All values below are estimates from a machine-learned model of what the named method would give, not calculations or measurements. Some random noise has been added.

The ML-predicted HSE06 result for the pairwise binding energy of a pair of adjacent defects in germanium comprising the Mn interstitial and W substituting for Ge (remark: all defects neutral) is about 2.0 eV.
Going by ML-predicted r2SCAN+rVV10, the separation energy per unit area (after relaxation, impurity kept on the side that minimizes the energy) for HfO2(210) (polar orthorhombic hafnia structure) covered first with 0.88 ML of S and then with Pd(001) (remark: this method failed a lab check: a work of adhesion's change between two substrates) should be about 0.7 J/m².
We report the ML-predicted HSE06 neutral complex binding energy for Cu substituting for In with the H_P substitutional defect as its nearest neighbour in zinc-blende InP as 1.1 eV.
Evaluating the bulk-to-interface segregation energy for the Al_Si substitutional defect in the interfacial region of Y3Ge5/Si(111) (remark: an idealized interface) with ML-predicted r2SCAN gives -0.9 eV.
Note that the ML-predicted r2SCAN work of separation after relaxation for Pt(001)/delafossite-type PtCoO2(11-20) with C at an areal density of 5.8 nm^-2 between film and substrate (remark: not checked against measurements) is 1.59 J/m².
For a monovacancy with one In and one Se substituted in its first shell in Ge (Fd-3m), we find the ML-predicted HSE06 total binding energy (energy released on assembling the neutral cluster from isolated neutral defects) to be 3.55 eV.
In the case of a defect pair in fluorite CeO2 with an extra Fe atom between lattice sites next to Ni at an interstitial site, the binding energy (drop in energy from two distant neutral defects to one neutral pair) from ML-predicted HSE06 is 0.8 eV.
According to ML-predicted HSE06, the pair dissociation energy (energy needed to split the neutral pair into isolated neutral defects) for a complex of the Cu vacancy and the S-on-O substitution at nearest-neighbour separation in Cu2O equals about 0.5 eV.
